Learned estimates of DFT results for real and hypothetical materials.

With ML-r2SCAN meta-GGA, we obtain for tetragonal TiAl8Si2Ni7 [I41md] a predicted bandgap energy of 0.0 eV.
With an ML model of a dielectric-dependent hybrid+SOC, we obtain for the La0.5Bi0.5GaO3/PbTiO3 heterojunction, strained to KNbO3 (001) (remark: this method failed a lab check) a hole barrier from La0.5Bi0.5GaO3 into PbTiO3 of -0.5 eV.
With ML-r²SCAN+U, we obtain for KVF4 [P21/c] (at 300 K) an isotope-pure lattice thermal conductivity (LTC) of 1.4 W/m-K.
Calculations on a neutral vacancy on the O sublattice (V_O) in tetragonal SrY2Mn2Si3O12 [I41/acd] (O-rich limit) with ML-r²SCANh yield an E_form of 6.1 eV.
With ML-r2SCAN meta-GGA, we obtain for the (0001) surface of Au12As [R-3] a surface energy γ of 0.7 J m⁻².
Calculations on hexagonal TbAg3(TeN)6·3H2O [P63/mcm] with ML-r²SCAN+rVV10 yield an electron effective mass m* of 0.6 mₑ.
Calculations on the (-121) surface plane of triclinic La2Dy5B3O15 [P1] (from the bulk band edges) with ML-r2SCAN meta-GGA (remark: 4f levels left out) yield an E_vac − E_VBM of 6.0 eV.
With ML-r²SCANh, we obtain for LiScV2S2O2 [P31m] (remark: without LO-TO splitting) a highest optical phonon frequency at Γ of 537 cm^-1.
With ML-r2SCAN meta-GGA, we obtain for orthorhombic strontium orthoborate [Pnnm] an enthalpy of formation of -3.1 eV per atom.
With ML-HSE06 hybrid DFT, we obtain for hexagonal Ba5Nb3O12F [P63/m] a predicted bandgap energy of 6.2 eV.
With ML-r2SCAN meta-GGA, we obtain for the (111) surface plane of monoclinic Ca5Rh2 [C2/c] a surface energy γ of 0.7 J m⁻².
Calculations on cubic ThRu3C [Pm-3m] with ML-r2SCAN meta-GGA yield an intrinsic resistivity at 300 K of 11 uOhm cm.
With ML-r²SCAN+rVV10 with HSE06 band edges, we obtain for Os(0001)/orthorhombic perovskite-structured CaTiO3(100) an Ec − EF at the interface of 0.3 eV.
With ML-HSE06 hybrid DFT, we obtain for Mg on Ga's site in In7GaO12 [C2/c] (remark: further charges may be stable) a transition level ε(0/-) measured from the VBM of 0.6 eV.
With ML-r2SCAN meta-GGA, we obtain for triclinic Zn3(HPO4)(TaO3)2·H2O [P-1] a hole effective mass mh* of 6 mₑ.
Calculations on tetragonal Y4Pt3In16 [P4/mmm] with ML-r2SCAN meta-GGA yield a bulk elastic modulus of 75 GPa.